Within ML-r2SCAN+U, Mg₃Ta₂Cr₄Si₃O₂₁ (space group Cc) is found to have a magnetisation μ0M of 0.265 T.